Machine-learning estimates, not calculations

zincblende SiGe (space group F-43m), phosphorus–arsenic defect pair (P_Ge–As_Ge), ordered mixed crystal by estimated HSE06 -> pair binding energy for As_Ge (q = +1) + P_Ge (q = +1) + 2 e⁻ -> (As_Ge-P_Ge) (q = 0) (energy cost of separating the pair) 0.02 eV
4H-SiC (space group P63mc), Cl on Si's site next to interstitial H by surrogate HSE06 -> pair binding energy for neutral defects (energy cost of separating the pair) 2.78 eV
diamond cubic silicon, sodium–vacancy defect pair (Na_i–V_Si) by surrogate HSE06 -> pair binding energy for Fermi energy at the valence band edge (energy cost of separating the pair) 0.29 eV
diamond (carbon), hydrogen–palladium defect pair (H_i–Pd_C) by ML-HSE06 -> pair binding energy for Fermi energy at mid-gap (energy cost of separating the pair) 2.22 eV
wurtzite zinc oxide (space group P6_3mc), vacancy–lanthanum defect pair (V_O–La_Zn) by estimated HSE06 -> pair binding energy for La_Zn (q = +1) + V_O (q = 0) -> (La_Zn-V_O) (q = +1) (energy cost of separating the pair) 0.29 eV
wurtzite GaN (space group P63mc), As on N's site next to Y on Ga's site by estimated HSE06 -> pair binding energy for As_N (q = +1) + Y_Ga (q = 0) -> (As_N-Y_Ga) (q = +1) (energy cost of separating the pair) -0.16 eV
monoclinic hafnium oxide (space group P2_1/c), nitrogen–fluorine defect pair (N_i–F_i) by surrogate HSE06 -> pair binding energy for F_i (q = -1) + N_i (q = +2) -> (F_i-N_i) (q = +1) (energy cost of separating the pair) 1.26 eV
corundum (alumina), strontium–lithium defect pair (Sr_Al–Li_Al) by ML-HSE06 -> pair binding energy for Fermi energy at the conduction band edge (energy cost of separating the pair) -0.65 eV
wurtzite aluminum nitride, zinc–phosphorus defect pair (Zn_Al–P_Al) by ML-predicted HSE06 -> pair binding energy for P_Al (q = +2) + Zn_Al (q = -1) -> (P_Al-Zn_Al) (q = +1) (energy cost of separating the pair) 1.22 eV
cubic gallium antimonide, nitrogen–germanium defect pair (N_Sb–Ge_Ga) by ML-estimated HSE06 -> pair binding energy for Fermi energy at mid-gap (energy cost of separating the pair) -0.12 eV
diamond-cubic germanium, beryllium–gallium defect pair (Be_i–Ga_Ge) by ML-estimated HSE06 -> pair binding energy for Ga_Ge (q = -1) + Be_i (q = +2) -> (Ga_Ge-Be_i) (q = +1) (energy cost of separating the pair) 0.87 eV
CuAu-I ordered InGaAs2 (space group P-4m2), Ba on Ga's site next to a vacancy of Ga, an ordered alloy by estimated HSE06 -> pair binding energy for Ba_Ga (q = -1) + V_Ga (q = -1) -> (Ba_Ga-V_Ga) (q = -2) (energy cost of separating the pair) 0.97 eV